The following values are all machine-learning estimates of the named functional's results, rather than calculations or measurements. Some random noise has been added.

If you need the defect binding energy (pair and separate parts all uncharged, positive means bound) for antimony occupying one W site directly beside one fluorine atom adsorbed on the sheet in 1L-WSe2, estimated HSE06 gives 1.2 eV.
In the case of the Ag(111)/ε-TaN-structured TaN(10-11) stack with manganese at an areal density of 6.6 nm^-2 between the layers (remark: not checked against measurements), the work of separation after relaxation from estimated r²SCAN is about 1.9 J m⁻².
The dopant segregation energy obtained with estimated r²SCAN for an interface between V3Si (A15) and Si(110) containing the germanium-on-Si substitution (remark: an idealized interface) is 0.1 eV.
Our estimated HSE06 estimate of the interstitial trapping energy for diamond-cubic germanium containing interstitial tantalum attached to a vacancy decorated with one As on adjacent substitutional sites (remark: all defects neutral) is 3.1 eV.
Using estimated r²SCAN, we find that the relaxed separation work (lower of the values for leaving the impurity on the film or on the substrate) for Ta(110) on tetragonal zirconia-structured HfO2(001) with phosphorus at a dose of 6.5e14 cm^-2 between them (remark: not checked against measurements) is 0.2 J m⁻².
For the pair binding energy (neutral defects, energy released on pairing) for a nearest-neighbor C_i–Pt_Zn pair in cubic ZnSe, the estimated HSE06 value is 3.38 eV.
Applied to a defect pair of an interstitial Cu atom and an interstitial Ni atom (Cu_i–Ni_i) in zinc-blende BAs, estimated HSE06 gives the pair binding energy (positive if bound) for neutral defects as about 0.9 eV.
Turning to an interface between Ba (bcc) and SiGe(110) containing interstitial copper (remark: an idealized interface), the estimated r²SCAN segregation energy (dopant energy at the best interface site minus that inside the semiconductor) amounts to -1.6 eV.
Evaluating the impurity-modified work of separation for La(111) on Ti2N(101) with 1.22 ML of hydrogen between them (remark: this method has passed no lab check, and failed one on pairs that react) with estimated r2SCAN+rVV10 gives 2.2 J m⁻².
Density functional theory with estimated r2SCAN+rVV10 puts the relaxed work of separation (cost per unit area of detaching the film, with the impurity on the more favourable face) for NiAl(110) on MoC(10-10) with a sheet density of 1.1e15 chlorine atoms per cm² where the two meet (remark: this method has passed no lab check, and failed one on pairs that react) at 0.6 J m⁻².
In estimated HSE06, the E_bind (neutral defects, isolated defects minus complex) associated with the Cu_{i}–H_{O} center in ceria (CeO2) is about 2.2 eV.
